As1 Co4 Ge2 Ni4 [I4/mmm] | ML-DFT (r2SCAN) | plasma frequency: 3.50 eV
Ca4AlSi (calcium aluminum silicide) [P21/m], (0 0 1) slab | ML-DFT (r2SCAN) | surface energy: 0.63 J/m²
In0.375Ga0.625As/GaP on GaAs(001) | ML-HSE06 + SOC (remark: this method failed a lab check) | electron barrier from the first layer into the second: 0.35 eV
N4 Si3 [P31c], temperature: 300 | ML-DFT (r2SCAN) | mean lattice thermal conductivity with one isotope of each element at 300 K by the Boltzmann equation in r2SCAN: 159 W/(m K)